NaLi₂SF in I4/mcm by ML-r²SCAN+rVV10 -> effective hole mass 1.24 m_0
Rb₃Cd₂SnF₉ in P-3m1 by ML-DFT (r2SCAN) -> effective hole mass 1.33 m_0
AuCdTi(PO4)3 in Cc by ML-r²SCAN+U -> effective hole mass 5.0 m_0
V₅Al₃Br₁₂ in R-3c by ML-r²SCAN+rVV10 -> effective hole mass 20.9 m_0